La₁₂MnV₂Zn₈Pt₄ (space group No. 87) | ML-r2SCAN | free-carrier plasma frequency: 1.90 eV
Sr5As2S2 (space group R-3m) | ML-r2SCANh (remark: without LO-TO splitting) | maximum zone-center phonon frequency (no LO-TO splitting): 230 cm⁻¹